# Neural-network predictions for possibly hypothetical materials (not simulated directly)

[ML-r2SCAN+rVV10] cubic HfO2(111) with a rhombohedral KSmS2(10-14) overlayer (remark: this method failed a lab check): work of separation = 0.70 J/m²
[ML-r2SCAN+rVV10] monoclinic Zn3Mo2O9(001) with a cubic CoSi(100) overlayer (remark: this method failed a lab check): work of separation = 1.22 J/m²
[ML-r2SCAN+rVV10] cubic Pd13Te3(111) with a cubic Al(111) overlayer (remark: this method failed a lab check): work of separation = 4.00 J/m²
[ML-r2SCAN+rVV10] cubic MgAg(100) with a cubic TbZn(111) overlayer (remark: this method failed a lab check): work of separation = 2.55 J/m²
[ML-r2SCAN+rVV10] F-43m BeS(110) on P63/mmc MoSe2(0001) (remark: this method failed a lab check): work of separation = 0.26 J/m²
[ML-r2SCAN+rVV10] P63/mmc Na3As(0001) on Pnma BiCuS2(001) (remark: this method failed a lab check): work of separation = 0.75 J/m²
[ML-r2SCAN+rVV10] cubic Si(110) with a tetragonal Ba2ZnN2(001) overlayer, coincidence cell 3 (remark: this method failed a lab check): work of separation = 0.92 J/m²
[ML-r2SCAN+rVV10] hexagonal MoTe2(0001) with a monoclinic BaO2H2(001) overlayer (remark: this method failed a lab check): work of separation = 0.32 J/m²
[ML-r2SCAN+rVV10] tetragonal Ba4Sb2O(001) with a cubic ZnS(100) overlayer (remark: this method failed a lab check): work of separation = 0.96 J/m²
[ML-r2SCAN+rVV10] P63/mmc La(0001) on Pm-3m BaSnO3(110) (remark: this method failed a lab check): work of separation = 3.60 J/m²
[ML-r2SCAN+rVV10] trigonal La2O3(01-11) with a rhombohedral RbLuO2(10-14) overlayer (remark: this method failed a lab check): work of separation = 0.88 J/m²
[ML-r2SCAN+rVV10] monoclinic V2O5(001) with a cubic LuPd(110) overlayer (remark: this method failed a lab check): work of separation = 4.07 J/m²
[ML-r2SCAN+rVV10] orthorhombic InGaN2(010) [wurtzite (10-10)] with a hexagonal Pd2Ge(10-10) overlayer (remark: this method failed a lab check): work of separation = 2.40 J/m²
[ML-r2SCAN+rVV10] cubic NiO(100) with a cubic PbF2(110) overlayer (remark: this method failed a lab check): work of separation = 0.72 J/m²
[ML-r2SCAN+rVV10] hexagonal GaN(10-10) with an orthorhombic RuAl2(001) overlayer (remark: this method failed a lab check): work of separation = 2.22 J/m²
[ML-r2SCAN+rVV10] monoclinic LuNbO4(110) with a SiO2(100) (P4_12_12) overlayer (remark: this method failed a lab check): work of separation = 2.59 J/m²
[ML-r2SCAN+rVV10] Fm-3m Ar(110) on Fm-3m MgO(100) (remark: this method failed a lab check): work of separation = 0.13 J/m²
[ML-r2SCAN+rVV10] rhombohedral RbLaO2(0001) with a tetragonal Ni3P(100) overlayer, coincidence cell 3 (remark: this method failed a lab check): work of separation = 0.44 J/m²
[ML-r2SCAN+rVV10] orthorhombic GdScO3(100) with a hexagonal Ti2AlN(0001) overlayer (remark: this method failed a lab check): work of separation = 2.53 J/m²
[ML-r2SCAN+rVV10] Pnma Cs2S(001) on I-42d CuGaS2(110) (remark: this method failed a lab check): work of separation = 0.63 J/m²
[ML-r2SCAN+rVV10] cubic Si(111) with a trigonal Ge2As2Te5(0001) overlayer, coincidence cell 2 (remark: this method failed a lab check): work of separation = 1.16 J/m²
[ML-r2SCAN+rVV10] 6H SiC(10-10) with an orthorhombic LaLuO3(100) overlayer (remark: this method failed a lab check): work of separation = 2.66 J/m²
[ML-r2SCAN+rVV10] cubic NbC(100) with a monoclinic Zn3Mo2O9(10-2) overlayer (remark: this method failed a lab check): work of separation = 1.07 J/m²
[ML-r2SCAN+rVV10] orthorhombic RbO(011) with a tetragonal Ba3SiO5(001) overlayer (remark: this method failed a lab check): work of separation = 0.58 J/m²